Approximate values from a learned model for known or invented materials (not first-principles results).

Ir2Si on AlGaSb2(001) / ML-r2SCAN with HSE06 band edges (remark: this method failed a lab check) / electron barrier: 0.5 eV
Ir₂OsTi (#123) / ML-r2SCAN / shear modulus: 176 GPa
amorphous Si₀.₇₈Zr₀.₂₂O₁.₆₀₇N₀.₂₆₂ / ML-r2SCAN+rVV10 (remark: a learned potential made the glass) / Young's modulus: 88 GPa
amorphous Si62Fe31Y7 oxide / ML-r2SCAN+rVV10 (remark: a learned potential made the glass) / density: 3.1 g/cm³
crystalline RuV/Al₂O₃ interface / ML-r2SCAN (remark: a learned potential made the glass) / unrelaxed work of separation: 2.8 J/m²
MoPd₃Pt₃ (#42) / ML-PBEsol / shear modulus: 91 GPa
NiAl (110) bonded to rhombohedral trifluoride-type AlF₃ (112̄0) / ML-r2SCAN+rVV10 with HSE06 band edges / electron barrier: 1.9 eV
OTi₁₂Zr₆(112̄0) (#166) / ML-r2SCAN / work function: 3.4 eV
O₅Si₂Sr (#62), La_Sr defect, at the chemical potential limit most favorable to the defect / ML-r2SCAN with HSE06 band edges (remark: further charges may be stable) / formation energy with Fermi level in mid gap: -0.8 eV
RbLuS₂ (101̄1) on MgCO₃ (101̄4) / ML-r2SCAN+rVV10 with HSE06 band edges / valence offset (film less substrate): 3.2 eV
Fe₆Sn₄Zr (#166), neutral V_Sn defect, Sn-rich limit / ML-r2SCAN / formation energy: 1.5 eV
Zn₀.₃₁₂₅Mg₀.₆₈₇₅Te–Zn₀.₁₈₇₅Cd₀.₆₈₇₅Mg₀.₁₂₅Te heterointerface, (001) orientation, at the in-plane lattice constant of In₀.₃₇₅Al₀.₆₂₅Sb / ML-HSE06 + SOC (remark: this method failed a lab check) / hole barrier from the first layer into the second: -0.4 eV
Ca2Au16Pd (R3m) / ML-r2SCAN / estimated band gap: 0.0 eV
TlCa2Ge2Se5 (I4/mmm) / ML-r2SCAN / bulk modulus: 44 GPa
Ru (0001) bonded to ThH2-type Pt₂Si (100) / ML-r2SCAN+rVV10 (remark: this method failed a lab check) / work of separation: 4.1 J/m²
amorphous (Al₂O₃)₀.₄₃₈(Y₂O₃)₀.₂₁₅(SiO₂)₀.₃₄₇ / ML-r2SCAN (remark: a learned potential made the glass) / formation energy: -3.3 eV/atom